Machine-learning estimates, not calculations

{"formula": "α-Al2O3", "case": "Ca occupying one Al site next to an extra F atom between lattice sites", "xc": "ML-HSE06", "remark": "shallow levels aren't counted", "thermodynamic +1/0 level above the valence band [eV]": 0.57}
{"formula": "polar orthorhombic HfO2", "case": "I_O-Re_Hf complex", "xc": "ML-estimated HSE06", "remark": "shallow levels aren't counted", "+1/0 level, VBM-referenced [eV]": 4.17}
{"formula": "hexagonal La2O3", "sg": "P-3m1", "case": "Sn_La-O_i pair", "xc": "ML-predicted HSE06", "remark": "shallow levels aren't counted", "ε(-3/-5) above the valence band maximum [eV]": 5.23}
{"formula": "tetragonal SrTiO3", "case": "Sn-on-Ti substitution with one P atom in place of a host O atom as its nearest neighbour", "xc": "estimated HSE06", "remark": "shallow levels aren't counted", "ε(+7/+5) referenced to the valence band edge [eV]": 0.99}
{"formula": "Hf0.5Zr0.5O2 in hafnia's polar orthorhombic form, with Hf and Zr in alternate (001) planes", "case": "Na_Zr substitutional defect directly beside H at an interstitial site", "xc": "surrogate HSE06", "remark": "shallow levels aren't counted", "transition level above valence band (-2/-4) [eV]": 4.47}
{"formula": "cubic AlAs", "case": "Se substituting for As beside substitutional Mo on the Al sublattice", "xc": "estimated HSE06", "remark": "shallow levels aren't counted", "location of ε(+2/+1) above the valence band edge [eV]": 0.67}
{"formula": "m-ZrO2", "case": "single N atom replacing O adjacent to a single As atom replacing Zr", "xc": "ML-estimated HSE06", "remark": "shallow levels aren't counted", "position of the +4/+2 level above the VBM [eV]": 1.72}
{"formula": "cubic diamond (C)", "case": "Cl on C's site next to interstitial Mn", "xc": "estimated HSE06", "remark": "shallow levels aren't counted", "position of the 0/-1 level above the VBM [eV]": 4.2}
{"formula": "2H-AlN", "case": "Na on Al's site next to interstitial K", "xc": "ML-estimated HSE06", "remark": "shallow levels aren't counted", "transition level above valence band (+1/0) [eV]": 0.78}
{"formula": "rhombohedral LaAlO3", "sg": "R-3c", "case": "Y-on-Al substitution adjacent to Fe at a site normally held by La", "xc": "ML-estimated HSE06", "remark": "shallow levels aren't counted", "transition level above valence band (-1/-2) [eV]": 4.88}
{"formula": "cubic Y2O3", "case": "Cl_O-Cl_O complex", "xc": "ML-estimated HSE06", "remark": "shallow levels aren't counted", "ε(0/-1) − E_V [eV]": 5.45}
{"formula": "cubic Sc2O3", "sg": "Ia-3", "case": "Y_Sc substitution next to a Ni interstitial", "xc": "ML-predicted HSE06", "remark": "shallow levels aren't counted", "+3/+2 ionization level above the VBM [eV]": 0.72}